Estimates, from a fitted model

ML-estimated volume per atom of Mo<sub>3</sub>AgCsO<sub>10</sub> at 300 K: 16.0 Å³
ML-estimated volume per atom of ZnRb<sub>3</sub>O<sub>2</sub> at 300 K: 23 Å³
ML-estimated volume per atom of Ga<sub>2</sub>Li<sub>5</sub>K<sub>4</sub>P<sub>5</sub> at 300 K: 21 Å³
ML-estimated volume per atom of VNbO<sub>4</sub> at 300 K: 11.5 Å³
ML-estimated volume per atom of GdLi<sub>3</sub>C<sub>3</sub>S<sub>9</sub> at 300 K: 19.7 Å³
ML-estimated volume per atom of HgNiSeBr at 300 K: 24 Å³
ML-estimated volume per atom of NbScPdO6 at 300 K: 11.3 Å³
ML-estimated volume per atom of La<sub>0.03</sub>Ba<sub>0.776</sub>Sr<sub>0.1746</sub>Ca<sub>0.0194</sub>SnO<sub>3</sub> at 300 K: 13.8 Å³